Ba2Hf7O16 (R-3)
functional: ML-r2SCAN
hydrostatic pressure coefficient of the energy gap: 11 meV/GPa

Ta2Sn2TeSe6S (P2_1/m)
functional: ML-r²SCAN+rVV10
product of resistivity and mean free path: 62.5 ×10⁻¹⁶ Ω m²

Sr2SnS4 (Ama2)
functional: ML-r²SCAN+rVV10
maximum phonon gap width Δω_max: 48 cm^-1

Nb2Cu3Ge (P6_3/mmc)
functional: ML-r2SCAN
interband ε_2 at 1.5 eV: 28.8

LaCuGa2 (Cmcm)
functional: ML-r2SCAN
reflectivity (450 nm): 50.0 %

AgAlSiS4 (I-4), at 300 K
functional: ML-r²SCAN+rVV10
100 × κ_C/(κ_P + κ_C): 4.7

Cs2GeO2S (C2/c)
functional: ML-r2SCAN
frequency of the uppermost LO branch as q → 0: 798 cm^-1

Zr4InTiC2 (P-6m2)
functional: ML-r2SCAN
remark: probably metallic, and in good metals electrons carry most of the heat
theoretical minimum κ_L: 1.08 W/m·K